crystal	method	remark	formation energy E_f [eV/atom]
non-crystalline S0.81Te0.13As0.06	ML-r2SCAN+rVV10	a learned potential made the glass	0.10
amorphous Ni72Si18Cu10	ML-r²SCAN	a learned potential made the glass	-0.18